| Compound | Symmetry | Theory | Predicted bandgap [eV] |
|---|---|---|---|
| Pb2AgSr2 | C2/m, monoclinic | ML-hybrid DFT (HSE06) | 0.00 |
| As4S5 | P21, monoclinic | ML-hybrid DFT (HSE06) | 2.49 |
| Nb3SBr3Cl4 | P3m1, trigonal | ML-hybrid DFT (HSE06) | 1.68 |
| SnMgAg2S4 | Pmn21, orthorhombic | ML-DD-r2SCANH with spin-orbit coupling | 2.21 |
| Tl2Ge2O7 | Fd-3m, cubic | ML-DD-RSH-CAM | 2.12 |
| Ta3Co3Ir11 | I4/mmm | ML-hybrid DFT (HSE06) | 0.00 |
| Ga6Cu4Te13 | I-43m, cubic | ML-hybrid DFT (HSE06) | 0.00 |
| Fe3Zr7Ca2Ba2O20 | P21/c, monoclinic | ML-hybrid DFT (HSE06) | 2.09 |
| Ir6Mo20V18NbTi3 | P-1, triclinic | ML-HSE06 with spin-orbit coupling | 0.00 |
| PbSrCs2Cl6 | Fm-3m, cubic | ML-HSE06+D3 | 5.17 |
| CdYCaLiF8 | I-4m2, tetragonal | ML-hybrid DFT (HSE06) | 7.72 |
| PbSiO3 | Pm-3m | ML-hybrid DFT (HSE06) | 2.54 |